Estimated by a model fitted to DFT

[surrogate r²SCAN+rVV10] film of WSi2(001) on Ti3AlC(100): work of interfacial separation = 3.64 J m-2
[surrogate r²SCAN+rVV10] film of YSi(001) on Sc2C(10-10): work of interfacial separation = 1.64 J m-2
[surrogate r²SCAN+rVV10] Fm-3m Pt(111) on P-3m1 Mg3Sb2(0001) (remark: this method failed a lab check: work of separation): work of interfacial separation = 2.46 J m-2
[surrogate r²SCAN+rVV10] film of Fe(100) on Ac(100): work of interfacial separation = 2.55 J m-2
[surrogate r²SCAN+rVV10] film of InTe(111) on ScPd3(111): work of interfacial separation = 2.01 J m-2
[surrogate r²SCAN+rVV10] film of PaIr3(100) on InP(110) (remark: this method failed a lab check: work of separation): work of interfacial separation = 3.38 J m-2
[surrogate r²SCAN+rVV10] AgMg(110) on YTaO4(−111) (M′-fergusonite structure) (remark: this method failed a lab check: a work of adhesion's change between two substrates): work of separation (WoS) = 0.8 J m-2
[surrogate r²SCAN+rVV10] film of Ti6O(10-10) on ErMg(111): work of interfacial separation = 3.13 J m-2
[surrogate r²SCAN+rVV10] film of SrNbO3(010) on NaInSe2(10-14) (remark: this method failed a lab check: work of separation): work of interfacial separation = 1.49 J m-2
[surrogate r²SCAN+rVV10] R-3 ZnGeO3(0001) on F-43m InAs(111)A: work of interfacial separation = 0.78 J m-2
[surrogate r²SCAN+rVV10] Fm-3m LaSe(100) on P-62m TaN(10-10): work of interfacial separation = 2.3 J m-2
[surrogate r²SCAN+rVV10] film of TiAl(101) on SnTe(110) (remark: this method failed a lab check: work of separation): work of interfacial separation = 1.42 J m-2
[surrogate r²SCAN+rVV10] film of TmAu(100) on Mn5Ge3(10-10): work of interfacial separation = 2.76 J m-2
[surrogate r²SCAN+rVV10] film of SrGa4(103) on KErTe2(10-11) (remark: this method failed a lab check: work of separation): work of interfacial separation = 0.71 J m-2
[surrogate r²SCAN+rVV10] film of Ag(110) on TiB2(10-12): work of interfacial separation = 2.53 J m-2
[surrogate r²SCAN+rVV10] film of CoPt(001) on Pt2Si3(10-10): work of interfacial separation = 4.01 J m-2
[surrogate r²SCAN+rVV10] film of Rb2Se(111) on MnF2(101): work of interfacial separation = 0.67 J m-2
[surrogate r²SCAN+rVV10] film of Au(110) on Ag3Sn(100): work of interfacial separation = 2.11 J m-2
[surrogate r²SCAN+rVV10] P6/mmm YB2(10-11) on F-43m CuI(110) (remark: this method failed a lab check: work of separation): work of interfacial separation = 1.51 J m-2
[surrogate r²SCAN+rVV10] film of ZrSi2(010) on TmTl(110): work of interfacial separation = 2.57 J m-2
[surrogate r²SCAN+rVV10] film of VRh3(100) on IrSi(011): work of interfacial separation = 4.23 J m-2
[surrogate r²SCAN+rVV10] film of HoMg(100) on Mo2B(001): work of interfacial separation = 3.74 J m-2
[surrogate r²SCAN+rVV10] I4/mcm Zr2Si(101) on P63mc GaN(11-20) (remark: this method failed a lab check: work of separation): work of interfacial separation = 2.49 J m-2
[surrogate r²SCAN+rVV10] Al(001)/wurtzite-type ZnO(10−10) interface (remark: this method failed a lab check: a work of adhesion's change between two substrates): work of separation (WoS) = 1.77 J m-2